Crystal & Symmetry & Case & Theory & Remark & Result \\
\hline
gadolinium niobium aluminum oxide (GdNbAl$_2$O$_7$) & #1 & antisite Nb on the Al sublattice & ML-DD-RSH-CAM & further charges may be stable & transition level above valence band (0/-1) 5.33 eV \\
iron silicide (Fe$_3$Si$_2$) & #166 & (02-21)-oriented surface & ML-r2SCAN meta-GGA & - & work function 4.66 eV \\
samarium indium selenide (Sm$_2$InSe) & #166 & - & ML-r²SCAN+rVV10 & - & shear modulus 31.6 GPa \\
glassy Ta$_{23.6}$Ga$_{4.5}$Nb$_{1.8}$O$_{70.1}$ & - & - & ML-r²SCAN+rVV10 & a learned potential made the glass & Young's modulus 88 GPa \\